Predictions of a model fitted to DFT for possibly hypothetical materials

Calculations on CrIn6Ga15Sb14As8 (P4mm) with ML-r²SCAN+rVV10 yield a rigidity modulus of 29 GPa.
Calculations on Ti4MnInNi2 (Pmmm) with ML-r²SCAN yield a rigidity modulus of 53 GPa.